Estimated by a model fitted to DFT

monoclinic hafnium(IV) oxide (P2₁/c, monoclinic), interstitial cobalt diffusion, singly positive / estimated HSE / migration barrier 3.04 eV
α-aluminum(III) oxide (R-3c, rhombohedral), iron-on-aluminum substitution neighboring a potassium-on-aluminum substitution (FeAl–KAl) / ML-estimated HSE / association energy for neutral pair from neutral constituents (energy released on pairing) 1.04 eV